Values estimated by a neural network for materials that may not exist (not calculations):

* Al2Sb4Te6Ir3Ru9 [Cm]: ML-r2SCAN+rVV10 estimated band gap with SOC 0.00 eV
* MnP4O12 [Pna21]: ML-HSE06 estimated band gap with SOC 3.00 eV
* Hf8Mn7NiP16 [P21212]: ML-r2SCAN estimated band gap with SOC 0.00 eV
* Cd3Al2Y4Te12 [P42/mbc]: ML-HSE06+D3 estimated band gap with SOC 1.39 eV
* C13H14SeS [P-1]: ML-HSE06 estimated band gap with SOC 3.11 eV
* CdSeS [P213]: ML-r2SCAN+rVV10 estimated band gap with SOC 1.24 eV
* Zn2SrRb3F9 [P-3m1]: ML-HSE06 estimated band gap with SOC 7.04 eV
* Sc(GaF4)3 [P63/m]: ML-r2SCAN estimated band gap with SOC 6.56 eV
* ScLa7Ba4S16 [Fd-3m]: ML-HSE06 estimated band gap with SOC 3.24 eV
* In2GeS [R-3m]: ML-r2SCAN+rVV10 estimated band gap with SOC 0.00 eV
* Bi3ScO6 [Cmc21]: ML-r2SCAN estimated band gap with SOC 2.40 eV
* RhSn2YRa2O7 [Pmmm]: ML-HSE06 estimated band gap with SOC 1.56 eV
* CaCu2Ni4 [I212121]: ML-r2SCAN estimated band gap with SOC 0.00 eV
* NiIr2CaGe [P4/nmm]: ML-r2SCAN estimated band gap with SOC 0.00 eV
* Ga4As3P [P-43m]: ML-HSE06 estimated band gap with SOC 1.59 eV
* Ge2P3Br [C2/c]: ML-r2SCAN estimated band gap with SOC 1.28 eV
* Mn3MoP6O24 [R3]: ML-r2SCAN+U estimated band gap with SOC 1.41 eV
* CeNaRbCl6 [P-31c]: ML-HSE06 estimated band gap with SOC 3.19 eV
* LaAlP2O8 [C2/m]: ML-HSE06 estimated band gap with SOC 6.84 eV
* YLaTl2Se4 [P2/m]: ML-HSE06 estimated band gap with SOC 1.76 eV
* Zr6LaSi3 [P-62m]: ML-r2SCAN estimated band gap with SOC 0.00 eV
* Au6HgSr2Ge [P63mc]: ML-r2SCAN estimated band gap with SOC 0.00 eV
* PdBa8O4 [R-3m]: ML-r2SCAN estimated band gap with SOC 0.01 eV
* As2MgMnS4Br2 [C2/m]: ML-r2SCAN estimated band gap with SOC 1.70 eV